The following values are all machine-learning estimates of the named functional's results, rather than calculations or measurements. Some random noise has been added.

Q: What is the ML-predicted r2SCAN+rVV10 relaxed work of adhesion for VB(101) (CrB structure) covered first with 2.0 atoms/nm² of N and then with La(111) (remark: this method has passed no lab check, and failed one on pairs that react)? A: about 2.7 J/m2.
Within the ML-predicted r2SCAN approximation, the work of adhesion (energy per area to part the interface into relaxed surfaces, leaving the impurity where the energy is lower) for an interface holding S at a coverage of 1/3 ML between Mg(0001) and rhombohedral oxyfluoride-type YOF(0001) (remark: not checked against measurements) takes the value 0.51 J/m².
The ML-predicted r2SCAN+rVV10 functional places the work of separation (relaxed, with the impurity staying on whichever surface gives the lower energy) for Cu(111) bonded to tetragonal zirconia-type ZrO2(101) with Cl at 6.6 atoms per nm² in between (remark: this method failed a lab check: a work of adhesion's change between two substrates) at 0.52 J/m2.
At the ML-predicted r2SCAN+rVV10 level, the relaxed interfacial work of separation for Ta(110) on FeB-type TiB(101) with 4.3 atoms/nm² of N where the two meet (remark: this method has passed no lab check, and failed one on pairs that react) is 4.13 J/m².
The ML-predicted r2SCAN interfacial work of separation (both surfaces relaxed, impurity retained by the one that binds it more strongly) for the interface between Ir(001) and Al2O3(100) (β-gallia structure) containing 1.4e15 atoms/cm² of B (remark: not checked against measurements) is 0.61 J/m2.
Applied to Ga(010)/MgF2(100) (rutile structure) with Cl at 3/4 monolayer coverage between film and substrate (remark: not checked against measurements), ML-predicted r2SCAN gives the relaxed work of adhesion as 0.01 J/m2.
For a system consisting of the AgMg(110)/GaN(10-10) (wurtzite structure) interface after the addition of an amount of S equivalent to 0.17 ML (remark: this method failed its lab check), the ML-predicted r2SCAN+rVV10 relaxed interfacial work of separation is about 1.0 J/m².
Question: For the Pd(001)/delafossite-type PtCoO2(11-20) boundary decorated with 8.1e14 C atoms per square centimetre (remark: not checked against measurements), what is the interfacial work of separation (both surfaces relaxed, impurity retained by the one that binds it more strongly) in ML-predicted r2SCAN? Answer: 1.4 J/m².
For fluorite-type CaF2(111) coated with Ag(001), with N at a dose of 1.2e15 cm^-2 at the boundary (remark: this method failed a lab check: a work of adhesion's change between two substrates), ML-predicted r2SCAN+rVV10 gives the relaxed work of separation (impurity left on the energetically preferred surface) as 0.44 J/m².
If ML-predicted r2SCAN+rVV10 is used for a film of Sc(0001) on sinoite-type Si2N2O(110) with 1.30 ML of N at the interface (remark: this method failed its lab check), the resulting film-substrate work of separation (including relaxation, with the impurity remaining on the surface where it is more stable) is 2.47 J/m².
